{"formula": "BaZrO₃(110)/SiS₂(100) interface", "xc": "ML-r2SCAN+rVV10", "remark": "this method failed a lab check", "work of separation [J/m²]": 0.30}
{"formula": "Nb₃Si₂(110)/BiAlO₃(112̄0) interface", "xc": "ML-r2SCAN+rVV10", "remark": "this method failed a lab check", "work of separation [J/m²]": 3.20}
{"formula": "SrTiO₃(110)/Ge₃N₄(101̄0) interface", "xc": "ML-r2SCAN+rVV10", "remark": "this method failed a lab check", "work of separation [J/m²]": 1.69}
{"formula": "AgInS₂(101)/Cu(100) interface, lattice match 3", "xc": "ML-r2SCAN+rVV10", "remark": "this method failed a lab check", "work of separation [J/m²]": 1.63}
{"formula": "TaRu(101)/Mo₃B₂(100) interface", "xc": "ML-r2SCAN+rVV10", "remark": "this method failed a lab check", "work of separation [J/m²]": 5.18}
{"formula": "LaB₆(111)/cubic GeTe(100) interface", "xc": "ML-r2SCAN+rVV10", "remark": "this method failed a lab check", "work of separation [J/m²]": 0.74}
{"formula": "Fm-3m CaF2(110) on R-3c Cr2O3(01-12)", "xc": "ML-r2SCAN+rVV10", "remark": "this method failed a lab check", "work of separation [J/m²]": 1.09}
{"formula": "YCrO₃(100)/RbHgF₃(110) interface", "xc": "ML-r2SCAN+rVV10", "remark": "this method failed a lab check", "work of separation [J/m²]": 2.14}